| formula | symmetry | method | predicted bandgap [eV] |
|---|---|---|---|
| SrY3HfN5 | Immm | ML-DD-r2SCANH | 1.27 |
| Ca2NiMoO6 | Fm-3m, no. 225 | ML-GW (G0W0 from r2SCAN) | 2.74 |
| Mg2WO5 | C2/c, no. 15 | ML-hybrid DFT (HSE06) | 4.27 |
| TlCaSeBr | R3m, no. 160 | ML-hybrid DFT (HSE06) | 3.06 |
| CoISe | P213, no. 198 | ML-DD-r2SCANH with spin-orbit coupling | 1.28 |
| Rb2K2RhO4 | C2/m | ML-hybrid DFT (HSE06) | 2.30 |
| Ca8Sb2P3Se2N7 | P21, no. 4 | ML-hybrid DFT (HSE06) | 1.50 |
| Pb3GeS4 | Cm | ML-hybrid DFT (HSE06) | 1.33 |
| Ce5Si2Br9 | Pnma, no. 62 | ML-hybrid DFT (HSE06) | 1.29 |
| Mg24Hg8Te31Se | R3m | ML-HSEsol | 1.78 |
| C14H11KO4 | C2/c, no. 15 | ML-hybrid DFT (HSE06) | 4.16 |
| GePdSe | P2/m, no. 10 | ML-DD-RSH-CAM with spin-orbit coupling | 0.19 |
| Sc2CrBr6Cl3 | C2/m | ML-hybrid DFT (HSE06) | 3.17 |
| FrCs3K6H10 | C2/m, no. 12 | ML-hybrid DFT (HSE06) | 3.55 |
| RbLu(CO3)2 | C2/c, no. 15 | ML-hybrid DFT (HSE06) | 6.40 |
| BaThSb2 | R-3m, no. 166 | ML-hybrid DFT (HSE06) | 0.28 |
| FeV2(ZrO4)3 | P-1 | ML-hybrid DFT (HSE06) | 2.13 |
| CsCrGeSe4 | Pm | ML-hybrid DFT (HSE06) | 1.50 |
| Y3Sb5O12 | I213, no. 199 | ML-hybrid DFT (HSE06) | 3.94 |
| ScIn2S4 | C2/m, no. 12 | ML-hybrid DFT (HSE06) | 2.02 |
| Ge2CrO5 | Pbam, no. 55 | ML-hybrid DFT (HSE06) | 2.52 |
| AgCu2AsS4 | I-4 | ML-HSEsol | 1.12 |
| Ir3Os9C4Se4O12 | Cm | ML-hybrid DFT (HSE06) | 0.16 |
| LiIn2O | R-3m, no. 166 | ML-hybrid DFT (HSE06) | 0.00 |
| PAuS2 | Pnma, no. 62 | ML-HSE06+D3 | 1.76 |
| Mg3Ti3Al4In2P12 | P1, no. 1 | ML-G0W0 with spin-orbit coupling | 1.64 |
| Li6Sc4Fe3Cu2W6O32 | P-1, no. 2 | ML-hybrid DFT (HSE06) | 2.04 |
| Zn2CuAgH4 | I-42m | ML-hybrid DFT (HSE06) | 0.88 |
| CaAg4O8 | Imm2, no. 44 | ML-hybrid DFT (HSE06) | 1.08 |
| In17TaCr6S36 | Pm, no. 6 | ML-HSEsol | 0.70 |
| Rb3Na(TeO3)2 | P-3m1, no. 164 | ML-hybrid DFT (HSE06) | 4.64 |
| Mn5NbV5H4O20 | P1, no. 1 | ML-hybrid DFT (HSE06) | 2.24 |